Ba2LaAlS5 [Cmc2_1] by ML-HSE06 hybrid DFT => estimated band gap 2.9 eV
InP with an AlNdO3 overlayer by ML-r2SCAN with hybrid band edges (remark: a learned potential made the glass; this method failed a lab check; 4f levels left out) => electron barrier 2.7 eV
Ti4AlIn3S8N4 [Pmm2], (111)-oriented surface by ML-r2SCAN meta-GGA => surface energy 0.6 J/m2
ZnMn2UO6 [R3] by ML-r2SCAN+U => hole mass 4 m_e
SrMgSiSe4 [P222] by ML-r2SCANh => estimated band gap 3.3 eV
melt-quenched amorphous Al0.46Sr0.28Si0.26O1.49 by an ML model of a learned potential => density 3.2 g/cm³
Ag3Ga2P3 [P-4m2] by ML-r2SCAN+rVV10 => shear modulus 30 GPa
CoMnV4O12 [C2] by ML-r2SCAN+U and HSE06 => electronic permittivity 4.2
melt-quenched amorphous lanthanum tellurium zirconium oxynitride (La0.53Te0.35Zr0.12O1.372N0.242) by ML-r2SCAN with HSE06's shift (remark: a learned potential made the glass; this method failed a lab check) => estimated Tauc gap 3.3 eV
Bi2ZnO4 [P4_2/mbc] by ML-r2SCAN, quasi-harmonic to first order => mean linear thermal expansion at 300 K by r2SCAN 9 10⁻⁶/K
HfZrO4 [Cmmm], (010) surface by ML-r2SCAN+rVV10 => ionization potential 7.5 eV
Ga4AgPd3 [I4/mmm] by ML-r2SCAN meta-GGA => shear modulus 27 GPa
Zn16SnGe7S32 [I-42m] by ML-r2SCAN+rVV10 => shear modulus 28 GPa
As6CoGe [Cmcm] by ML-r2SCAN meta-GGA => plasma frequency 2.8 eV
Sn(100)/ML SnO contact by ML-r2SCAN+rVV10 => unrelaxed work of separation 0.4 J/m²
SrCo2O4 [Pbcm], Sr–Co antisite pair, charge: 0 by ML-r2SCAN meta-GGA => energy to exchange two nearby atoms 5.3 eV